ML-DFT (r2SCAN) gives Ac2HgO4 (space group C2/m) a bulk modulus B of 91 GPa.